Properties predicted by machine learning for real and hypothetical materials (not first-principles results)

When C₄H₈Cl₂GeO₂ [C2/c] is calculated with ML-DFT (r2SCAN), the average electron effective mass is 2.5 m0.
When a film of ScN(100) on tetragonal ZrO₂(001) is calculated with ML-r²SCAN+rVV10 (remark: this method failed a lab check), the work of interfacial separation is 1.5 J m-2.
We ran ML-r²SCAN+rVV10 on 1L Bi₂Se₃ in contact with TaSe₂ and found that its energy per unit area to separate the interface into unrelaxed slabs is 0.3 J m-2.
When tin in gold at 400 K is calculated with ML-DFT (r2SCAN), the free energy of grain boundary segregation is -0.4 eV.
We ran ML-hybrid DFT (HSE06) on a substitutional Nd impurity at the Pt site in Cl6 Pt1 Rb2 [Fm3̄m] (remark: further charges may be stable; 4f levels left out) and found that its trap level Et − Ev (+1/0) is 0.5 eV.
We ran ML-hybrid DFT (HSE06) on ZrSnBi [Cm] and found that its estimated VBM–CBM gap is 0.0 eV.
When a single tin impurity atom in body-centered cubic Ba is calculated with ML-DFT (r2SCAN), the heat of solution with respect to the pure elemental solute is -1.2 eV.
When the (22-1) surface of SrBiGaS4 [P21/m] is calculated with ML-r²SCAN+rVV10, the ionization potential is 5.6 eV.
We ran ML-hybrid DFT (HSE06) on Mn on Al's site in Ca3Al2P4 [C2/c] (remark: further charges may be stable) and found that its trap level Et − Ev (0/-1) is 0.3 eV.
We ran ML-DFT (r2SCAN) on Ca2 Mn1 Se3 [Cmcm] and found that its total (electronic + ionic) dielectric constant is 12.
When Ba1 Nb4 O11 [P6₃22] is calculated with ML-DFT (r2SCAN) (remark: without LO-TO splitting), the highest phonon wavenumber at q = 0 (without LO–TO splitting) is 879 1/cm.
When Zr and Pd on each other's sites in Pd3Zr [I4/mmm] (charge: 0) is calculated with ML-DFT (r2SCAN), the antisite pair formation energy (nearby sites) is 2.2 eV.
When Ca1 Mg7 O8 [Fm3̄m] is calculated with ML-DFT (r2SCAN) (remark: without LO-TO splitting), the highest phonon wavenumber at q = 0 (without LO–TO splitting) is 635 1/cm.
We ran ML-DFT (r2SCAN) on RbAgRe2O8 [C2/m] and found that its average electron effective mass is 4 m0.
We ran ML-DFT (r2SCAN) on amorphous In80Zn14W6 oxide (remark: a learned potential made the glass) and found that its static dielectric constant is 17.
When amorphous In57Fe33Zn10 oxide is calculated with ML-DFT (r2SCAN) (remark: a learned potential made the glass), the static dielectric constant is 16.
When the AlPO₄(101̄0)/CaGa₄O₇(110) interface is calculated with ML-r²SCAN+rVV10 with HSE06 band edges, the valence band discontinuity ΔEv (positive if higher in AlPO₄) is -2.4 eV.
We ran ML-r²SCAN+rVV10 with HSE06 band edges on the Sc₂O₃(110)/tetragonal HfO₂(100) interface and found that its valence band discontinuity ΔEv (positive if higher in Sc₂O₃) is -0.1 eV.
We ran ML-r²SCAN+rVV10 on amorphous Ba3S81Te16 (remark: a learned potential made the glass) and found that its formation energy per atom is 0.1 eV per atom.
When Y2Hf6Ga3C4Br [P-6m2] is calculated with ML-DFT (r2SCAN), the shear modulus μ is 89 GPa.
We ran ML-DFT (r2SCAN) on amorphous 63GeO₂·19TiO₂·12HfO₂·6TeO₂ (remark: a learned potential made the glass) and found that its static dielectric constant is 10.
We ran ML-r²SCAN+rVV10 on Ag1 Cl8 H2 Np1 [P1̄] and found that its average electron effective mass is 12 m0.
When amorphous Si78Mg14Ti8 oxynitride with 38% N is calculated with an ML model of a learned potential, the ρ is 2.7 g/cm3.
We ran ML-r²SCAN+rVV10 on Co1 S4 Ta1 [Pmn2₁] and found that its plasma energy ħω_p is 0.3 eV.